Estimates, from a fitted model

For each compound: ML-estimated refractive index; ML-estimated bandgap [eV]; ML-estimated coefficient of thermal conductivity [W/(m K)]; ML-estimated Debye temperature [K]
H2Ca2Cr3O12 1.93, 2.57, 2.3, 372
F2 1.41, 6.13, 2.3, 157
LiRbPClO3 1.53, 7.20, 1.1, 318
YScV6O18 2.02, 2.70, 2.5, 390
CaGe2(AlO4)2 1.64, 5.79, 2.9, 456
Zr0.9Sc0.1O1.9091 2.21, 5.34, 3.4, 573
Rb3CdBr5 1.65, 4.46, 0.65, 129
monoclinic Na2.5Y0.52Nb0.48Cl6 [P2_1/c] 1.65, 2.77, 0.67, 228
cubic Cs2KErF6 [Fm-3m] 1.43, 9.69, 1.2, 227
SrH2CIO3 1.77, 4.03, 1.3, 254
monoclinic NbOBr3 [C2] 2.28, 2.25, 0.9, 154
Tb5O4(SO3)2Cl3 1.85, 4.81, 2.1, 329
Na2Mo2PbO8 1.97, 3.56, 1.4, 290
monoclinic LaNb3O9 [C2/m] 2.35, 3.38, 1.8, 485
CuGa0.09Al0.91O2 [Pna21] 2.07, 2.38, 2.8, 471
Mn6Hg3P6N26 2.20, 2.69, 4.3, 373